Estimates, from a fitted model

For each compound: ML-estimated ionization energy [eV]; ML-estimated temperature of fusion [kelvin]; ML-estimated Debye characteristic temperature [K]
cesium gadolinium fluoride (Cs3GdF6): 7.1 1146 180
Hf3Ge2Se8: 5.8 1391 200
Te0.95S0.05Cl2: 6.6 442 140
Gd0.05Ne0.95: 13.8 49.8 110
strontium copper oxide (Sr0.2Cu1.8O): 5.1 1397 220
Eu3Hg2I9Cl2: 5.7 727 110
Li6MoH9N7: 5.5 750 480
europium strontium phosphide (EuSr2P2): 2.7 1797 260
cesium cadmium phosphide (CsCd4P3): 3.7 1102 210